Machine-learning estimates, not calculations

orthorhombic SrBi₂Ta₂O₉(100)/cubic CoAl₂O₄(100) by estimated r2SCAN+rVV10 => work of separation per unit area 3.8 J/m²
fcc Cu(100)/orthorhombic BaBr₂(001) by estimated r2SCAN+rVV10 (remark: this method failed a lab check: work of separation) => work of separation per unit area 0.6 J/m²
tetragonal Ti₃Ge(101)/γ-Ni(100) by estimated r2SCAN+rVV10 => work of separation per unit area 4.5 J/m²
tetragonal NbP(103)/tetragonal Dy₂O₂Te(101) by estimated r2SCAN+rVV10 (remark: this method failed a lab check: work of separation) => work of separation per unit area 1.1 J/m²
B32 LiGa(100)/tetragonal MoSi₂(101) by estimated r2SCAN+rVV10 => work of separation per unit area 2 J/m²
trigonal Ta₂C(011̄1)/L12 ScRh₃(111) by estimated r2SCAN+rVV10 => work of separation per unit area 4.2 J/m²
P-3m1 ZrTe2(0001) on Fd-3m LuRh2(110) by estimated r2SCAN+rVV10 => work of separation per unit area 1.7 J/m²
B2 HoHg(110)/orthorhombic Ru₂Si(010) by estimated r2SCAN+rVV10 => work of separation per unit area 3.2 J/m²
orthorhombic FeAl₃Si₂(001)/monoclinic Ni₃Sn₄(001) by estimated r2SCAN+rVV10 => work of separation per unit area 2.4 J/m²
cubic LaSe(100)/tetragonal Mo₂B(001) by estimated r2SCAN+rVV10 => work of separation per unit area 2 J/m²
tetragonal TiGa₃(112)/β-Co(110) by estimated r2SCAN+rVV10 => work of separation per unit area 4.1 J/m²
Pnnm CrB4(101) on Amm2 BaTiO3(100) by estimated r2SCAN+rVV10 (remark: this method failed a lab check: work of separation) => work of separation per unit area 1.8 J/m²